Estimates for ideal, clean interfaces

R-3m Sb(0001) on Cmce Ga(111) was studied in estimated r2SCAN+rVV10, where its work of separation equals 0.71 J/m2.
YB4(100)/YGe(001) was studied in estimated r2SCAN+rVV10, where its work of separation equals 2.01 J/m2.
Within estimated r2SCAN+rVV10, Au(001) bonded to MnP-type NiGe(210) (remark: this method has passed no lab check, and failed one on pairs that react) is found to have a work of separation of 2.21 J/m2.
Within estimated r2SCAN+rVV10, NiBr2(0001)/ZnO(0001)B is found to have a work of separation of 0.47 J/m2.
Within estimated r2SCAN+rVV10, I-42d ZnSnSb2(101) on P212121 Rb2S5(001) is found to have a work of separation of 0.5 J/m2.
Fddd TiSi2(001) on R-3m RbTbSe2(10-14) was studied in estimated r2SCAN+rVV10 (remark: this method failed a lab check: work of separation), where its work of separation equals 0.79 J/m2.
Within estimated r2SCAN+rVV10, ZrN(100)/TaN(10-10) (P-6m2) is found to have a work of separation of 2.2 J/m2.
TbNiSb(100)/TmOI(001) was studied in estimated r2SCAN+rVV10, where its work of separation equals 0.75 J/m2.
GaSb(100)/ZnIn2Te4(100) was studied in estimated r2SCAN+rVV10, where its work of separation equals 1.18 J/m2.
Within estimated r2SCAN+rVV10, TbTe(100)/WB2(0001) is found to have a work of separation of 2.4 J/m2.
Within estimated r2SCAN+rVV10, TiNiSn(110)/As2Se3(010) is found to have a work of separation of 1.58 J/m2.
Bi2Ru2O7(111)/NbSb2(10-1) was studied in estimated r2SCAN+rVV10, where its work of separation equals 1.31 J/m2.
GaPO4(10-12)/RbO(011) was studied in estimated r2SCAN+rVV10, where its work of separation equals 0.82 J/m2.
Within estimated r2SCAN+rVV10, Cu3TaSe4(100)/CaZrO3(010) is found to have a work of separation of 1.01 J/m2.
Within estimated r2SCAN+rVV10, PrMg(100)/NbIr(101) is found to have a work of separation of 2.95 J/m2.
Within estimated r2SCAN+rVV10, ScNi2(100)/CdTe(110) (remark: this method failed a lab check: work of separation) is found to have a work of separation of 1.78 J/m2.
Within estimated r2SCAN+rVV10, I4/mmm Pt2Si(112) on Pm-3m NdHg(100) is found to have a work of separation of 3.3 J/m2.
Within estimated r2SCAN+rVV10, Cmcm NbB(010) on Fm-3m K2PdCl6(110) (remark: this method failed a lab check: work of separation) is found to have a work of separation of 2.47 J/m2.
Within estimated r2SCAN+rVV10, TaNi2(110)/GaAs(100) (remark: this method failed a lab check: work of separation) is found to have a work of separation of 2.42 J/m2.
TiH2(101)/Ti8C5(01-12) was studied in estimated r2SCAN+rVV10, where its work of separation equals 2.52 J/m2.
Within estimated r2SCAN+rVV10, 4H SiC(0001)A/SnS2(0001) is found to have a work of separation of 1.52 J/m2.
Within estimated r2SCAN+rVV10, Nb2C(100)/K2PdCl4(111) (remark: this method failed a lab check: work of separation) is found to have a work of separation of 2.52 J/m2.
Yb(111)/ilmenite-type CaSnO3(10-14) was studied in estimated r2SCAN+rVV10 (remark: this method failed a lab check: work of separation), where its work of separation equals 2.3 J/m2.
Within estimated r2SCAN+rVV10, Rh(001) bonded to fluorite-type CdF2(110) (remark: this method failed a lab check: a work of adhesion's change between two substrates) is found to have a work of separation of 1.42 J/m2.